# Estimates from a network trained on simulations for real and hypothetical materials (not simulated directly)

Calculations on RbInZrBr<sub>6</sub> [P-31c, No. 163] with ML-r2SCAN+rVV10 (remark: without LO-TO splitting) yield an ω<sub>max</sub>(Γ) of 227 cm-1.
Calculations on the (0001) surface of BaCoTeO6 [P312] (from the bulk band edges) with ML-DFT-HSE06 yield an ionization potential of 4.59 eV.
With ML-DFT-r2SCAN, we obtain for a-Fe–Al–Zr (40 at.% Fe, 31 at.% Al and 29 at.% Zr) (remark: a learned potential made the glass) a formation energy of -0.12 eV atom⁻¹.
Calculations on Na<sub>2</sub>PdNpBr<sub>8</sub> [P2<sub>1</sub>/c, No. 14] with ML-r2SCAN+rVV10 yield an effective mass of holes of 5.7 m_0.